Surrogate-model predictions

{"compound": "film of titanium(0001) on silica(0001) (quartz type)", "method": "surrogate r2SCAN+rVV10", "remark": "this method failed a lab check: a work of adhesion's change between two substrates", "work of separation [J/m²]": 0.44}
{"compound": "Im-3m Mo(111) on Pm-3m MgAu(100)", "method": "surrogate r2SCAN+rVV10", "work of separation [J/m²]": 3.12}
{"compound": "P63/mmc NiSb(10-10) on Pm-3m SrTl(111)", "method": "surrogate r2SCAN+rVV10", "work of separation [J/m²]": 1.74}
{"compound": "ruthenium ditelluride (111)/Sr₃P₂O₈(0001) stack", "method": "surrogate r2SCAN+rVV10", "work of separation [J/m²]": 0.39}
{"compound": "P213 PtAl(110) on Pm-3m PrHg(110)", "method": "surrogate r2SCAN+rVV10", "work of separation [J/m²]": 2.74}
{"compound": "diiron boride (101)/tetragonal germanium dioxide (110) stack", "method": "surrogate r2SCAN+rVV10", "remark": "this method failed a lab check: work of separation", "work of separation [J/m²]": 1.28}
{"compound": "film of rhodium(001) on Fe2P-type palladium silicide (101̄1)", "method": "surrogate r2SCAN+rVV10", "remark": "this method has passed no lab check, and failed one on pairs that react", "work of separation [J/m²]": 3.8}
{"compound": "Pt₆Si₅(001)/1T'-MoTe₂(001) stack", "method": "surrogate r2SCAN+rVV10", "work of separation [J/m²]": 1.31}
{"compound": "Pm-3m ThRh3(100) on P4/mmm MnPt(001)", "method": "surrogate r2SCAN+rVV10", "work of separation [J/m²]": 5.98}
{"compound": "film of zinc(0001) on rock salt-type lithium fluoride (110)", "method": "surrogate r2SCAN+rVV10", "remark": "this method failed a lab check: a work of adhesion's change between two substrates", "work of separation [J/m²]": 0.45}
{"compound": "bismuth oxysulfide (110)/KPrO₂(0001) stack", "method": "surrogate r2SCAN+rVV10", "work of separation [J/m²]": 0.81}
{"compound": "film of CuPd(110) on aluminium diboride-type scandium diboride (101̄1)", "method": "surrogate r2SCAN+rVV10", "remark": "this method has passed no lab check, and failed one on pairs that react", "work of separation [J/m²]": 3.44}